Neural-network predictions for real and hypothetical materials (not first-principles results).

Mg9B2C4Cl8 (space group Cmcm) by ML-HSE06 → predicted energy band gap 3.1 eV
MgH2P2O6·4H2O (space group P-1) by ML-GW (G0W0@r2SCAN) → predicted energy band gap 9.6 eV
Cs2PdBr2F4 (space group I4/mmm) by ML-HSE06 → predicted energy band gap 2.3 eV
SrCdBr4O12 (space group P2_1) by ML-DD-r2SCANH with spin-orbit coupling → predicted energy band gap 7.3 eV
Ga2Al4O8(O2) (space group Pnnm) by ML-HSE06 → predicted energy band gap 5.4 eV
La5GaTe4 (space group I4/mmm) by ML-HSE06 → predicted energy band gap 0.0 eV
CdIn3O5F (space group I2_12_12_1) by ML-HSE06 → predicted energy band gap 2.1 eV
BaCa3(SiO3)4 (space group R32) by ML-HSE06 → predicted energy band gap 6.1 eV
Rb2Zr6O13 (space group C2/m) by ML-DD-r2SCANH → predicted energy band gap 6.8 eV
K3Ba9Ca3Si3Mo4S22 (space group I-4) by ML-HSE06 → predicted energy band gap 1.1 eV
Mg2CdHgS4 (space group R3) by ML-HSE06 → predicted energy band gap 2.6 eV
CsCd(NO3)Br2 (space group P63/mmc) by ML-HSE06 → predicted energy band gap 4.9 eV
Y2W3O12 (space group R-3c) by ML-HSE06 → predicted energy band gap 6.3 eV
CaNp5Se7 (space group P-3m1) by ML-HSE06 → predicted energy band gap 0.0 eV
ScZr7C8 (space group Cm) by ML-DD-RSH-CAM with spin-orbit coupling → predicted energy band gap 0.5 eV
NiSe (space group Cmce) by ML-HSE06 → predicted energy band gap 0.0 eV
Cs2TcO3F3 (space group P3m1) by ML-HSE06+D3 → predicted energy band gap 4.7 eV
Tl3RuF6 (space group C2/m) by ML-HSE06 → predicted energy band gap 2.2 eV
SrB2C2 (space group I4/mcm) by an ML model of an optimally tuned hybrid with spin-orbit coupling → predicted energy band gap 0.9 eV
CsKRb2Tl2Ir3F18 (space group Cc) by ML-HSE06 → predicted energy band gap 1.5 eV
K6CaTe4As4S10 (space group Fmm2) by ML-HSE06 → predicted energy band gap 2.0 eV
Sc4Cu10Ge2SeS7 (space group Cm) by ML-HSE06 → predicted energy band gap 0.7 eV
VIn3Mo2Pb3Cl18 (space group Immm) by ML-HSE06 → predicted energy band gap 2.1 eV
La6Pr3CBr8Cl15 (space group P-1) by ML-HSE06 (remark: 4f levels left out) → predicted energy band gap 3.5 eV
ScInN2 (space group Pmc2_1) by ML-DD-r2SCANH → predicted energy band gap 2.9 eV
Sr2In2O5 (space group Pnma) by ML-HSE06+D3 → predicted energy band gap 2.5 eV
Ba2Zr7O16 (space group R-3) by ML-G0W0 with spin-orbit coupling → predicted energy band gap 5.9 eV
Na2CaSiO4 (space group P2_13) by ML-HSE06 → predicted energy band gap 5.4 eV
Te3O2S3 (space group I4/mmm) by ML-HSE06 → predicted energy band gap 0.0 eV
PaO2(C3H12N2)(PO4)2·H2O (space group P2/c) by ML-HSE06 → predicted energy band gap 5.0 eV
Nd2Ca2O7 (space group Fd-3m) by ML-HSE06 (remark: 4f levels left out) → predicted energy band gap 3.1 eV
Zn2SnSiAs4 (space group I-4) by ML-HSE06 → predicted energy band gap 1.4 eV